# Estimates from a network trained on simulations (not first-principles results)

| Crystal | Space group | Case | Functional | Heat capacity weighted anharmonic linewidth percent of frequency |
|---|---|---|---|---|
| Sr<sub>4</sub>PtO<sub>6</sub> | R-3c, rhombohedral | T = 300 K | ML-r²SCAN | 1.88 |
| BaSrCaTi<sub>2</sub>O<sub>7</sub> | P2<sub>1</sub>, monoclinic | T = 300 K | ML-r²SCAN | 5.20 |
| Y<sub>16</sub>Mo<sub>15</sub>O<sub>48</sub>Te | P-1, triclinic | T = 300 K | ML-r2SCAN+U | 2.10 |
| CdGa<sub>4</sub>Sb<sub>4</sub>Se | R3m, rhombohedral | T = 300 K | ML-r2SCAN+rVV10 | 0.89 |
| Ag<sub>2</sub>Al<sub>2</sub>GeS<sub>6</sub> | C2/m, monoclinic | T = 300 K | ML-r²SCAN | 4.26 |
| LiAlSe2 | I-42d | at 300 kelvin | ML-r2SCAN+rVV10 | 0.82 |
| AgAuCr<sub>2</sub>O<sub>4</sub> | P-6m2, hexagonal | T = 300 K | ML-r²SCAN | 0.67 |
| Ga<sub>3</sub>Sm<sub>5</sub>O<sub>12</sub> | I2<sub>1</sub>2<sub>1</sub>2<sub>1</sub>, orthorhombic | T = 300 K | ML-r²SCAN | 2.26 |
| Pm<sub>8</sub>MgMn<sub>7</sub>O<sub>24</sub> | P-1, triclinic | T = 300 K | ML-r2SCAN+U | 2.35 |
| KSnO(PO4) | P212121 | at 300 K | ML-r2SCAN+U | 3.32 |
| SnAsP | I2<sub>1</sub>2<sub>1</sub>2<sub>1</sub>, orthorhombic | T = 300 K | ML-r²SCAN | 0.78 |
| K<sub>3</sub>SnAuS<sub>4</sub> | C2, monoclinic | T = 300 K | ML-r2SCAN+rVV10 | 5.02 |
| C<sub>12</sub>H<sub>20</sub>N<sub>4</sub>O<sub>12</sub>P<sub>4</sub> | P-1, triclinic | T = 300 K | ML-r²SCAN | 4.41 |
| MgHg<sub>2</sub>BS<sub>4</sub> | I-4, tetragonal | T = 300 K | ML-r²SCAN | 4.66 |
| Na<sub>2</sub>Lu<sub>2</sub>Sc<sub>2</sub>Se<sub>7</sub> | P2<sub>1</sub>2<sub>1</sub>2<sub>1</sub>, orthorhombic | T = 300 K | ML-r²SCAN | 2.86 |
| SnPa<sub>3</sub>O<sub>8</sub> | P1, triclinic | T = 300 K | ML-r2SCAN+U | 3.24 |